Estimated by a model fitted to DFT

Within ML-estimated DFT-HSE06, a nitrogen interstitial defect neighboring a silicon-on-zirconium substitution in monoclinic ZrO$_{2}$ (#14) is found to have a pair binding energy (energy cost of separating the pair) for Si$_{Zr}^{×}$ + N$_{i}$′′ -> (Si$_{Zr}$–N$_{i}$)′′ of 1.1 eV. A barium-on-gallium substitution neighboring an arsenic-on-nitrogen substitution in wurtzite GaN was studied in ML-estimated DFT-HSE06 (remark: shallow levels aren't counted), where its (0/-1) charge transition level below the CBM equals 1.64 eV. Y on Si's site next to a vacancy of Si in 4H-SiC (P63mc) was studied in ML-predicted DFT-HSE06, where its pair binding energy (energy cost of separating the pair) for Y$_{Si}^{•}$ + V$_{Si}^{×}$ -> (Y$_{Si}$–V$_{Si}$)$^{•}$ equals 1.93 eV. Within ML-DFT-HSE06, a lithium interstitial defect neighboring vanadium on a lattice site in C (#227) is found to have a pair binding energy (energy cost of separating the pair) for vanadium$_{C}^{×}$ + Li$_{i}^{•}$ -> (vanadium$_{C}$–Li$_{i}$)$^{•}$ of 1.35 eV. Migration of the phosphorus interstitial in Ge (#227) (diamond-cubic, -1 charge state) was studied in ML-estimated DFT-r2SCAN, where its migration barrier equals 0.66 eV. A zirconium-on-boron substitution neighboring a rhenium-on-boron substitution in c-BN was studied in surrogate DFT-HSE06, where its pair binding energy (energy cost of separating the pair) for Re$_{B}^{••}$ + Zr$_{B}^{•}$ -> (Re$_{B}$–Zr$_{B}$)$^{•••}$ equals -1.05 eV. C on Ge's site next to C on Ge's site in α-quartz GeO2 (P3121) was studied in ML-estimated DFT-HSE06, where its pair binding energy (energy cost of separating the pair) for E$_{F}$ at midgap equals -0.02 eV. A nitrogen-on-oxygen substitution neighboring a magnesium-on-zinc substitution in B4 ZnO was studied in ML-DFT-HSE06, where its pair binding energy (energy cost of separating the pair) for E$_{F}$ at the CBM equals -0.16 eV.